Surrogate-model predictions

* tetragonal SrTiO3, nearest-neighbour configuration of substitutional O on the Ti site and the Ca-on-Sr substitution: ML-HSE06 (remark: shallow levels aren't counted) transition level above valence band (+1/0) 1.18 eV
* bixbyite Sc2O3, vacancy of Sc next to interstitial Ni: ML-predicted HSE06 binding energy of the -3 complex 1.34 eV
* wurtzite GaN, lithium interstitial paired with a nitrogen interstitial: surrogate HSE06 (remark: shallow levels aren't counted) transition level above valence band (+1/0) 1.72 eV
* SiC (P63mc), substitutional F on the C sublattice diffusing with a C vacancy in charge state -1, 4H: ML-estimated r2SCAN long-range migration barrier 3.46 eV
* zinc-blende InP (F-43m), 1NN complex of the Ti_In substitutional defect with the Ga-on-P substitution: estimated HSE06 (remark: shallow levels aren't counted) (0/-1) level measured from the valence band maximum 0.79 eV
* θ-Al2O3 (C2/m), Zn on Al's site next to interstitial vanadium (V, which isn't a vacancy): surrogate HSE06 binding energy (positive if they attract) (Zn_Al(0) + vanadium_i(+2) → Zn_Al–vanadium_i(+2)) 0.83 eV
* C (Fd-3m), Bi_C substitution paired with tin on the carbon site: ML-estimated HSE06 fixed-charge binding energy for Bi_C(+1) + Sn_C(0) + h⁺ → Bi_C–Sn_C(+2) -1.5 eV
* InGaZnO4, interstitial Y atoms with charge +3, ordered crystalline: ML-predicted r2SCAN diffusion barrier 1.52 eV
* fluorite CeO2, In on Ce's site next to interstitial Be: ML-HSE06 (remark: shallow levels aren't counted) ε(+2/+1) referenced to the valence band edge 0.4 eV
* diamond cubic Si (Fd-3m), nearest-neighbor pair of substitutional tellurium on the silicon sublattice and silver substituting for silicon: ML-HSE06 (remark: shallow levels aren't counted) transition level for 0/-1 relative to the VBM 0.91 eV
* monoclinic ZrO2 (P21/c), niobium in place of one zirconium atom paired with tin at a zirconium site: ML-predicted HSE06 fixed-charge binding energy (q = 0) 0.04 eV
* rutile TiO2 (P42/mnm), S in place of one O atom beside a Fe atom occupying a Ti site: estimated HSE06 (remark: shallow levels aren't counted) ε(+3/+1) − E_V 1.37 eV
* HfSiO4 (I41/amd), nearest-neighbor pair of a Mn_Si substitution and C in place of one O atom: surrogate HSE06 (remark: shallow levels aren't counted) ε(+1/0) referenced to the valence band edge 3.58 eV
* Si3N4, Ag_i in charge state +2, β-phase: estimated HSE06 migration barrier 0.22 eV
* β-Ga2O3 (C2/m), Cl on the O sublattice in the first coordination shell of one Mo atom in place of a host Ga atom: ML-HSE06 charge-conserving binding energy for Cl_O(+1) + Mo_Ga(+2) → Cl_O–Mo_Ga(+3) -1.03 eV
* ferroelectric orthorhombic HfO2, Sr_Hf-Cr_i complex: surrogate HSE06 fixed-charge binding energy (q = -3) 0.15 eV